Machine-learning estimates, not calculations

Compound; Method; Remark; Interfacial work of separation [J/m^2]
δ-UO3 (100) with a hexagonal YB2 (11-20) overlayer; ML-r²SCAN+rVV10; this method failed a lab check: work of separation; 2.7
L10 NbIr (110) with an orthorhombic SrRuO3 (010) overlayer; ML-r²SCAN+rVV10; -; 4.83
Ti(0001) on C(111) (diamond structure); ML-r²SCAN+rVV10; this method failed its lab check; 3.52
Mo (110) coating on MoSi-terminated Mo3Si (001) (A15 structure); ML-r²SCAN+rVV10; this method has passed no lab check, and failed one on pairs that react; 4.85
α-Ti2Se (010) with a tetragonal MnPd (110) overlayer; ML-r²SCAN+rVV10; -; 3.2
tetragonal Cu2ZnGeS4 (001) with a hexagonal GaN (10-10) overlayer; ML-r²SCAN+rVV10; -; 0.88
γ-Bi2MoO6 (110) with a hexagonal Re (10-10) overlayer; ML-r²SCAN+rVV10; this method failed a lab check: work of separation; 1.98
tetragonal LaOF (100) with a cubic RhSi (110) overlayer; ML-r²SCAN+rVV10; this method failed a lab check: work of separation; 1.1